Estimated by a model fitted to DFT

ML-r2SCAN meta-GGA run on hexagonal La₂O₃ (P3̄m1), gold interstitial migration, charge state +3 finished: migration barrier = 1.41 eV